At the ML-r2SCAN level, orthorhombic BrCaCl(211) surface [Pbca, orthorhombic] shows a surface energy γ of 0.29 J m⁻².

At the ML-r2SCAN level, orthorhombic BeNa₂O₂(121) surface [Ibam, orthorhombic] shows a surface energy γ of 0.71 J m⁻².

According to ML-r2SCAN, the (102) surface of Y5Sc4Mg [P2/m] has a surface energy γ of 1.08 J m⁻².

At the ML-r2SCAN+rVV10 level, the (001) surface of SrCa3Ga2Ge2Po6Te2 [Fmmm] shows a surface energy γ of 0.40 J m⁻².

At the ML-r2SCAN level, orthorhombic In₇K₂Sr(010) surface [Cmcm, orthorhombic] shows a surface energy γ of 0.37 J m⁻².

At the ML-r2SCAN level, monoclinic O₅ScTi₂(101) surface [C2/c, monoclinic] shows a surface energy γ of 1.20 J m⁻².

According to ML-r2SCAN, monoclinic GaO₄Sb(100) surface [P2₁/c, monoclinic] has a surface energy γ of 1.24 J m⁻².

According to ML-r2SCAN, tetragonal Ge₁₀Ti₄Zn₅Zr₆(001) surface [P4₂/mnm, tetragonal] has a surface energy γ of 1.29 J m⁻².